Estimated by a model fitted to DFT

When AlB2-type YSi2(11-20) deposited on rhombohedral InSe(0001) is calculated with ML-estimated r2SCAN+rVV10 (remark: this method failed a lab check: work of separation), the separation work is 0.55 J/m^2.
We ran ML-estimated r2SCAN+rVV10 on ThIr5(0001) deposited on LiPd(0001) and found that its separation work is 3.6 J/m^2.
We ran ML-estimated r2SCAN+rVV10 on Ni3B(001) deposited on MgCN2(01-12) (remark: this method failed a lab check: work of separation) and found that its separation work is 1.37 J/m^2.
We ran ML-estimated r2SCAN+rVV10 on Rh(110) deposited on CaCd2P2(10-11) (remark: this method failed a lab check: work of separation) and found that its separation work is 2.9 J/m^2.
When Fm-3m Pd(110) on P42/mnm RuO2(101) is calculated with ML-estimated r2SCAN+rVV10, the separation work is 2.03 J/m^2.
We ran ML-estimated r2SCAN+rVV10 on Co2FeAl(100) deposited on NaBr(100) (remark: this method failed a lab check: work of separation) and found that its separation work is 0.7 J/m^2.
We ran ML-estimated r2SCAN+rVV10 on trigonal SiO2(10-10) deposited on InGaN2(010) [wurtzite (10-10)] and found that its separation work is 3.05 J/m^2.
We ran ML-estimated r2SCAN+rVV10 on Nb(110) deposited on BAsO4(100) (remark: this method failed a lab check: work of separation) and found that its separation work is 3.74 J/m^2.